Machine-learning estimates, not calculations

crystal	theory	remark	result
VH2 (111)/Cr (100) interface	ML-estimated r2SCAN+rVV10	-	work of interfacial separation 3.1 J/m2
TaAs (103)/Ir3Si4 (100) interface	ML-estimated r2SCAN+rVV10	-	work of interfacial separation 2 J/m2
Fm-3m ZrC(100) on I4/mcm V5Si3(100)	ML-estimated r2SCAN+rVV10	-	work of interfacial separation 4.7 J/m2
P3121 Te(10-10) on P-3m1 Hf2N2S(01-11)	ML-estimated r2SCAN+rVV10	-	work of interfacial separation 0.4 J/m2
Cr (110)/β-W (110) interface	ML-estimated r2SCAN+rVV10	-	work of interfacial separation 4.6 J/m2
OsSb2 (010)/ScNiBi (110) interface	ML-estimated r2SCAN+rVV10	-	work of interfacial separation 1.8 J/m2
LaZn5 (10-10)/CaHCl (001) interface	ML-estimated r2SCAN+rVV10	this method failed a lab check: work of separation	work of interfacial separation 0.4 J/m2
TiTc (110)/TaRu (101) interface	ML-estimated r2SCAN+rVV10	-	work of interfacial separation 6.2 J/m2
Ti3O (10-10)/GeF2 (101) interface	ML-estimated r2SCAN+rVV10	this method failed a lab check: work of separation	work of interfacial separation 2.8 J/m2
Ni (001)/TaB (111) stack	ML-estimated r2SCAN+rVV10	this method has passed no lab check, and failed one on pairs that react	work of separation (WoS) 4.7 J/m2
Os(0001) on IrO2(110) (rutile structure)	ML-estimated r2SCAN+rVV10	this method has passed no lab check, and failed one on pairs that react	work of separation (WoS) 2.7 J/m2
Re(0001) on Co-ended CoSi(111) (FeSi structure)	ML-estimated r2SCAN+rVV10	this method has passed no lab check, and failed one on pairs that react	work of separation (WoS) 4.2 J/m2
Fm-3m Co2MnGa(100) on F-43m HfPdSn(100)	ML-estimated r2SCAN+rVV10	this method failed a lab check: work of separation	work of interfacial separation 3.5 J/m2
P4/nmm LaOF(001) on F-43m AlP(110)	ML-estimated r2SCAN+rVV10	-	work of interfacial separation 1.5 J/m2
Zr3GeO8 (101)/AgAlTe2 (101) interface	ML-estimated r2SCAN+rVV10	-	work of interfacial separation 1 J/m2
P-6m2 WC(11-20) on R-3c Ti2O3(0001)	ML-estimated r2SCAN+rVV10	-	work of interfacial separation 3 J/m2
PdCoO2 (01-12)/MgAl2C2 (0001) interface	ML-estimated r2SCAN+rVV10	this method failed a lab check: work of separation	work of interfacial separation 2 J/m2
Pa-3 PtP2(110) on Pnma CaZrO3(001)	ML-estimated r2SCAN+rVV10	-	work of interfacial separation 1.4 J/m2
P4/nmm InBi(001) on Pnma PtSi(100)	ML-estimated r2SCAN+rVV10	-	work of interfacial separation 1.5 J/m2
P-421c Pd4Se(100) on P-43m Cu3TaSe4(110)	ML-estimated r2SCAN+rVV10	this method failed a lab check: work of separation	work of interfacial separation 1.6 J/m2
MgGeO3 (11-1)/SnSe2 (0001) interface	ML-estimated r2SCAN+rVV10	-	work of interfacial separation 0.4 J/m2
InOF (011)/ErAuSn (110) interface	ML-estimated r2SCAN+rVV10	-	work of interfacial separation 2.1 J/m2
R-3m NiBr2(0001) on P42/nmc HfO2(100)	ML-estimated r2SCAN+rVV10	-	work of interfacial separation 0.4 J/m2
ScGe (111)/HoTl (100) interface	ML-estimated r2SCAN+rVV10	-	work of interfacial separation 2.3 J/m2